Estimates from a network trained on simulations for possibly hypothetical materials (not simulated directly)

Calculations on the junction between In0.4375Al0.375Ga0.1875P and In0.1875Al0.8125As0.6875Sb0.3125 on GaSb(001) with ML-HSE06 with spin–orbit coupling (remark: this method failed a lab check) yield a CBO (second layer − the first layer) of 0.39 eV. Calculations on the junction between In0.1875Al0.625Ga0.1875As and InAlAs (In content 31.25%) on In0.9375Ga0.0625P(001) with ML-HSE06 with spin–orbit coupling (remark: this method failed a lab check) yield a CBO (second layer − the first layer) of 0.05 eV. Calculations on the junction between ZnCdTe (Zn content 50%) and In0.875Al0.125As0.8125P0.1875 on GaSb(001) with ML-HSE06 with spin–orbit coupling (remark: this method failed a lab check) yield a CBO (second layer − the first layer) of -1.02 eV. With ML-HSE06 with spin–orbit coupling, we obtain for Al0.875Ga0.125As/In0.1875Al0.5Ga0.3125As on InAs(001) (remark: this method failed a lab check) a CBO (second layer − the first layer) of -0.13 eV. With ML-HSE06 with spin–orbit coupling, we obtain for the junction between SiGe (Ge content 87.5%) and In0.125Ga0.875As0.875P0.125 on Si(001) (remark: this method failed a lab check) a CBO (second layer − the first layer) of -0.02 eV. Calculations on the junction between AlAs and SiSn (Sn content 6.25%) on In0.3125Ga0.6875As(001) with ML-HSE06 with spin–orbit coupling (remark: this method failed a lab check) yield a CBO (second layer − the first layer) of -0.57 eV. Calculations on the junction between In0.875Al0.125As0.1875P0.8125 and GaAsP (P content 62.5%) on GaAs(001) with ML-HSE06 with spin–orbit coupling (remark: this method failed a lab check) yield a CBO (second layer − the first layer) of 0.28 eV. With ML-HSE06 with spin–orbit coupling, we obtain for the junction between GaAs and SiGe (Ge content 96.875%) on Si0.6875Ge0.3125(001) (remark: this method failed a lab check) a CBO (second layer − the first layer) of 0.01 eV. With ML-HSE06 with spin–orbit coupling, we obtain for the junction between ZnSe and Al0.25Ga0.75As0.1875P0.8125 on AlP(001) (remark: this method failed a lab check) a CBO (second layer − the first layer) of 0.07 eV. With ML-HSE06 with spin–orbit coupling, we obtain for Al0.875Ga0.125N/GaSb on ZnO(0001) (remark: this method failed a lab check) a CBO (second layer − the first layer) of -0.77 eV. With ML-HSE06 with spin–orbit coupling, we obtain for the junction between GaPSb (Sb content 62.5%) and In0.1875Al0.8125As0.25Sb0.75 on GaAs(001) (remark: this method failed a lab check) a CBO (second layer − the first layer) of -0.29 eV. With ML-HSE06 with spin–orbit coupling, we obtain for the junction between InGaAs (In content 56.25%) and In0.375Al0.625As0.4375Sb0.5625 on GaSb(001) (remark: this method failed a lab check) a CBO (second layer − the first layer) of 1.00 eV.